Estimates for ideal, clean interfaces

Calculations on B2 YAg (110) on a cubic ThN (100) substrate with ML-r²SCAN+rVV10 yield a work of separation of 1.7 J/m².

With ML-r²SCAN+rVV10, we obtain for α-V2C (110) on a cubic BeSe (110) substrate (remark: this method failed a lab check: work of separation) a work of separation of 2.3 J/m².

Calculations on orthorhombic BaPdS2 (110) on a hexagonal MoSe2 (0001) substrate with ML-r²SCAN+rVV10 yield a work of separation of 0.4 J/m².

With ML-r²SCAN+rVV10, we obtain for Pm-3n W(111) on Immm Rb2PtS2(011) (remark: this method failed a lab check: work of separation) a work of separation of 1.5 J/m².

Calculations on tetragonal Ag2BaGeS4 (001) on a cubic MgTe2 (100) substrate with ML-r²SCAN+rVV10 yield a work of separation of 0.7 J/m².

Calculations on hexagonal Tc (0001) on a cubic NbO (100) substrate with ML-r²SCAN+rVV10 yield a work of separation of 4.5 J/m².

With ML-r²SCAN+rVV10, we obtain for pyrite-type RuSe2 (100) on a cubic Li2S (110) substrate a work of separation of 0.6 J/m².

With ML-r²SCAN+rVV10, we obtain for SiO2 (001) (P41212) on a tetragonal Ag2BaGeS4 (001) substrate a work of separation of 1.4 J/m².

With ML-r²SCAN+rVV10, we obtain for tetragonal MoO2 (100) on an orthorhombic Ru5Si3 (010) substrate a work of separation of 1.5 J/m².

With ML-r²SCAN+rVV10, we obtain for bcc Na (110) on a B2 YAg (100) substrate a work of separation of 1.3 J/m².

With ML-r²SCAN+rVV10, we obtain for perovskite CaSnO3 (100) on a rhombohedral NaLuS2 (10-14) substrate a work of separation of 1.1 J/m².

With ML-r²SCAN+rVV10, we obtain for CsCl-type PrHg (100) on a cubic CdS (100) substrate (remark: this method failed a lab check: work of separation) a work of separation of 2.5 J/m².